Estimates from a network trained on simulations (not first-principles results).

When Fr2KHfOF5 in I4mm is calculated with ML-r2SCAN shifted to the HSE06 gap, the Abbe no. is 65.
When Co9 Sc2 Zr1 in R-3m, No. 166 is calculated with ML-r2SCAN meta-GGA, the quasi-static Q_LSPR (−ε1/ε2) at 633 nm is 0.20.